Estimates for ideal, clean interfaces

ML-r2SCAN+rVV10 run on Ti2AlC(0001) on Mg2Ge(110) (remark: this method failed a lab check: work of separation) finished: ideal work of separation (W_sep) = 2.69 J m⁻²
ML-r2SCAN+rVV10 run on Cu2O(111) on SrBiO3(011) finished: ideal work of separation (W_sep) = 1.32 J m⁻²
ML-r2SCAN+rVV10 run on Fm-3m Ir(100) on Fd-3m ZnFe2O4(100) (remark: this method failed a lab check: work of separation) finished: ideal work of separation (W_sep) = 2.7 J m⁻²
ML-r2SCAN+rVV10 run on GdNbO4(110) on ZrS2(0001) finished: ideal work of separation (W_sep) = 0.45 J m⁻²
ML-r2SCAN+rVV10 run on Cmc21 Ag2GeS3(110) on P63mc InN(0001)A finished: ideal work of separation (W_sep) = 1.63 J m⁻²
ML-r2SCAN+rVV10 run on RbDyS2(0001) on NaYS2(0001) finished: ideal work of separation (W_sep) = 1.2 J m⁻²
ML-r2SCAN+rVV10 run on NiAl(110) on LaCu2(10-11) finished: ideal work of separation (W_sep) = 2.54 J m⁻²
ML-r2SCAN+rVV10 run on rhombohedral Al2O3(01-12) on BaMg2P2(10-11) finished: ideal work of separation (W_sep) = 0.84 J m⁻²
ML-r2SCAN+rVV10 run on Ir(001) on TiAl-ended Ti3AlN(001) (antiperovskite structure) (remark: this method has passed no lab check, and failed one on pairs that react) finished: separation work = 5.56 J m⁻²
ML-r2SCAN+rVV10 run on P42/mnm RuO2(101) on Pbcm TlF(001) (remark: this method failed a lab check: work of separation) finished: ideal work of separation (W_sep) = 0.71 J m⁻²
ML-r2SCAN+rVV10 run on Cr3C(011) on ZrW2(110) finished: ideal work of separation (W_sep) = 6.58 J m⁻²
ML-r2SCAN+rVV10 run on Ga(010) on a LaOBr(001) (matlockite structure) substrate (remark: this method failed a lab check: a work of adhesion's change between two substrates) finished: separation work = 0.33 J m⁻²